According to ML-r2SCAN meta-GGA, monoclinic Sc4Pd5Au(441) (C2/m) has a surface energy of 1.36 J/m2.